Estimates for ideal, clean interfaces

surrogate r²SCAN+rVV10 predicts that VB(111) with a Ta₂Se(001) overlayer has a work of separation W_sep of 0.99 J m⁻². surrogate r²SCAN+rVV10 gives Pnma ZrGe(001) on P-3m1 SrMg2Sb2(0001) (remark: this method failed a lab check: work of separation) a work of separation W_sep of 1.25 J m⁻². surrogate r²SCAN+rVV10 gives Al(100) with a Ti₅Se₄(110) overlayer a work of separation W_sep of 1.16 J m⁻². surrogate r²SCAN+rVV10 gives HgCdO₂(111̄) with a NbIr(100) overlayer (remark: this method failed a lab check: work of separation) a work of separation W_sep of 4.1 J m⁻². surrogate r²SCAN+rVV10 predicts that I4/mmm WSi2(001) on Fm-3m TaN(100) has a work of separation W_sep of 3.36 J m⁻². surrogate r²SCAN+rVV10 gives cubic La(111) with a ScB₂(101̄1) overlayer a work of separation W_sep of 2.54 J m⁻². surrogate r²SCAN+rVV10 gives CuNbO₃(110) with a Ti₄O₅(001) overlayer (remark: this method failed a lab check: work of separation) a work of separation W_sep of 1.77 J m⁻². surrogate r²SCAN+rVV10 gives HfRu(100) with a HfB₂(0001) overlayer a work of separation W_sep of 5.92 J m⁻². surrogate r²SCAN+rVV10 predicts that Co₂B(110) with a Sn(110) overlayer has a work of separation W_sep of 3.63 J m⁻². surrogate r²SCAN+rVV10 gives Ta₃S₂(010) with a CoGe(001) overlayer a work of separation W_sep of 1.4 J m⁻². surrogate r²SCAN+rVV10 gives NiSb(101̄0) with a ThNi₂(101̄1) overlayer a work of separation W_sep of 2.73 J m⁻². surrogate r²SCAN+rVV10 gives Ti₂N(110) with a PtSn₂(111) overlayer a work of separation W_sep of 2.88 J m⁻².